Surrogate-model predictions

| Formula | Space group | System | Theory | Remark | Result |
|---|---|---|---|---|---|
| LaAlO3 | - | interstitial H [-1], rhombohedral | ML-estimated r2SCAN | - | rate-limiting migration barrier 1.04 eV |
| rock-salt TiN | - | substitutional Co on the N sublattice diffusing with a N vacancy | ML-estimated r2SCAN | - | migration enthalpy 3.43 eV |
| β-Ga2O3 | - | Sc substituting for Ga beside substitutional F on the O sublattice | surrogate HSE06 | - | pair binding energy for a Fermi level at the host's own trapped hole's level 0.08 eV |
| Hf0.5Zr0.5O2 in hafnia's polar orthorhombic form, with Hf and Zr in alternate (001) planes | - | substitutional In on the Hf sublattice next to an O vacancy | ML-HSE06 | - | fixed-charge binding energy (q = +2) 0.63 eV |
| InGaZnO4 | P2/m | K_Zn-Zr_In pair, an ordered alloy | ML-HSE06 | - | reaction energy gain for K_Zn(+1) + Zr_In(+1) → K_Zn–Zr_In(+2) 0 eV |
| cubic GaP | - | Br on P's site next to Cd on Ga's site | ML-HSE06 | - | neutral binding energy 2.36 eV |
| SiC | - | Nb atom at an interstitial site with charge +5, 3C | ML-estimated HSE06 | - | migration enthalpy 3.27 eV |
| zinc-blende ZnTe | - | one Sn atom in place of a host Zn atom directly beside substitutional Fe on the Zn site | surrogate HSE06 | shallow levels aren't counted | position of the +2/0 level above the VBM 0.96 eV |